Machine-learning estimates, not calculations

bixbyite Sc2O3, 1NN complex of C at a site normally held by O with the Y-on-Sc substitution; ML-estimated HSE06; binding energy (positive if they attract) (C_O(-2) + Y_Sc(0) → C_O–Y_Sc(-2)) 0.16 eV
zinc-blende SiGe in F-43m, nearest-neighbor pair of a vacancy on the silicon site and magnesium in place of one germanium atom, an ordered alloy; ML-HSE06; binding energy when E_F lies at the valence band's top 1.77 eV